Machine-learning estimates, not calculations

| formula | symmetry | system | functional | result |
|---|---|---|---|---|
| InGaZnO4 | P2/m | W on the In site next to a Zr_Ga substitution, an ordered alloy | ML-HSE06 | binding energy (attraction positive) for W_In(+1) + Zr_Ga(+1) → W_In–Zr_Ga(+2) -0.14 eV |
| La2O3 | P-3m1 | Pt interstitial, q = +1, hexagonal | ML-predicted r2SCAN | activation energy for migration 1.13 eV |
| β-Ga2O3 | C2/m | manganese replacing a gallium atom beside a magnesium atom occupying a gallium site | ML-HSE06 | energy released by the reaction Mg_Ga(-1) + Mn_Ga(+1) → Mg_Ga–Mn_Ga(0) 0.52 eV |
| HfZrO4 | Pc | single Hf vacancy next to substitutional Al on the Zr site, an ordered alloy | ML-predicted HSE06 | binding energy for E_F pinned at the conduction band's bottom -0.07 eV |